ZnCd4Se5 (#160) by ML-r2SCAN, without spin-orbit coupling, over all directions -> effective mass of electrons 0.108 mₑ
MgIn4P4Te (P1) by ML-r2SCAN+rVV10 -> effective mass of electrons 0.114 mₑ
Cd7MgTe16 (#136) by ML-r2SCAN+rVV10 -> effective mass of electrons 0.49 mₑ
Pb2ClBrF2 (#99) by ML-r2SCAN+rVV10 -> effective mass of electrons 0.46 mₑ
VTaAg6S8 (#115) by ML-r2SCAN+rVV10 -> effective mass of electrons 4.6 mₑ
LaBi3O6 (Ia-3) by ML-r2SCAN+rVV10 -> effective mass of electrons 1.03 mₑ
Gd4O4(BO3)Cl (P21/c) by ML-r2SCAN -> effective mass of electrons 18.6 mₑ
Ba2Mg2As2O (C2/m) by ML-r2SCAN -> effective mass of electrons 0.38 mₑ
BiK2Rb (#225) by ML-r2SCAN+rVV10 -> effective mass of electrons 0.118 mₑ
PaCa2Li3S6 (#12) by ML-r2SCAN+rVV10 -> effective mass of electrons 18.8 mₑ
V2CoAgTe2 (Pm) by ML-r2SCAN -> effective mass of electrons 1.81 mₑ
Nb3Mn6La6Sr3O26 (#160) by ML-r2SCAN -> effective mass of electrons 3.0 mₑ
CrNiLuO5 (#2) by ML-r2SCAN+U -> effective mass of electrons 3.8 mₑ
PdCd7Si8As4P12 (P1) by ML-r2SCAN -> effective mass of electrons 1.00 mₑ
Np2BaCs2O7 (#139) by ML-r2SCAN -> effective mass of electrons 5.5 mₑ
C10H11F3O2S (#4) by ML-r2SCAN+rVV10 -> effective mass of electrons 5.9 mₑ
La3SmO3S3 (#62) by ML-r2SCAN -> effective mass of electrons 0.81 mₑ
MnEu2Ge2O7 (#113) by ML-r2SCAN+U -> effective mass of electrons 0.44 mₑ
LiSrAl3N4 (strontium lithium aluminum nitride) (#2) by ML-r2SCAN -> effective mass of electrons 0.62 mₑ
SnY6Dy6O20 (#21) by ML-r2SCAN -> effective mass of electrons 0.57 mₑ
GaLu4N5 (#36) by ML-HSE06 with spin-orbit coupling where it matters, over all directions -> effective mass of electrons 0.35 mₑ
HfMg4GeW2O14 (P-1) by ML-r2SCAN -> effective mass of electrons 2.37 mₑ
VAl2Cl8 (#15) by ML-r2SCAN+U+rVV10 -> effective mass of electrons 16.1 mₑ
Fe6Ti5Ca2O18 (#158) by ML-r2SCAN -> effective mass of electrons 4.0 mₑ